These calculated values have been blurred a little, so none is exact.

Note on substitutional Bi on the As or P site at the In0.5Al0.5As/InP(001) heterointerface (incorporated dose: 1.43x10^14 at/cm2): segregation energy (from the interior of InP) with approximate r²SCAN is about -0.1 eV.
For reference, the approximate HSE06 segregation energy (from the interior of GaSb) for Al replacing Ga at the interface between InAs and the GaSb(001) substrate (incorporated dose: 1.33x10^14 at/cm2) is 0.0 eV.
Approximate r²SCAN | the Cl interstitial at the interface between Ge and the Si(111) substrate (incorporated dose: 1.95x10^14 at/cm2) (remark: another sort of site lies lower) | segregation energy (from the interior of Si) | -0.32 eV
According to approximate r²SCAN, the segregation energy (from the interior of AlN) for the AlN/GaN(0001) heterojunction with an interfacial Cl interstitial (incorporated dose: 2.85x10^14 at/cm2) equals about -0.48 eV.
Question: For Zn replacing Ge or Si at the interface between Ge and the Si(001) substrate (incorporated dose: 0.84x10^14 at/cm2), what is the segregation energy (from the interior of Si) in approximate r²SCAN? Answer: about -0.93 eV.
Within approximate HSE06, the segregation energy (from the interior of GaAs) for substitutional Cd on the Al or Ga site at the Al0.5Ga0.5As/GaAs(001) heterointerface (incorporated dose: 1.56x10^14 at/cm2) comes to about 0.05 eV.
The approximate r²SCAN number for the segregation energy (from the interior of GaAs) of substitutional Mg on the Ga or In site at the In0.5Ga0.5P/GaAs(001) heterointerface (incorporated dose: 1.56x10^14 at/cm2) is about -0.2 eV.
In this work, the segregation energy (from the interior of Si) for the O interstitial at the interface between Ge and the Si(111) substrate (incorporated dose: 1.95x10^14 at/cm2) at the approximate HSE06 level is about 0.01 eV.
At the approximate r²SCAN level, the segregation energy (from the interior of Ge) for Cu as an interstitial at the interface of GaAs on Ge(001) (0.78×10¹⁴ per cm²) (remark: another sort of site lies lower) is -0.14 eV.
The approximate r²SCAN prediction for the segregation energy (from the interior of Al0.5Ga0.5As) of F as an interstitial at the interface of Al0.5Ga0.5As on GaAs(001) (0.78×10¹⁴ per cm²) is -0.07 eV.
The approximate HSE06 functional places the segregation energy (from the interior of Si0.75Ge0.25) for In in place of Ge or Si at the interface of Si on Si0.75Ge0.25(001) (1.66×10¹⁴ per cm²) (remark: the alloy is an ordered stand-in) at about -0.04 eV.
What does approximate r²SCAN give for the segregation energy (from the interior of Ge) of Sb in place of Ge or Si at the interface of Si0.5Ge0.5 on Ge(001) (1.55×10¹⁴ per cm²) (remark: the alloy is an ordered stand-in)? -0.21 eV.
If you need the segregation energy (from the interior of Ge) for the GaAs/Ge(001) heterojunction with Sb replacing an interfacial Ge atom (incorporated dose: 1.55x10^14 at/cm2), approximate HSE06 gives about -0.1 eV.
Approximate HSE06 puts the segregation energy (from the interior of InAs) for the InAs/GaSb(001) heterojunction with an interfacial H interstitial (incorporated dose: 1.33x10^14 at/cm2) at about -0.07 eV.
The approximate HSE06 value of the segregation energy (from the interior of GaAs) for Fe in place of Al or Ga at the interface of AlAs on GaAs(001) (1.56×10¹⁴ per cm²) is about 0.01 eV.
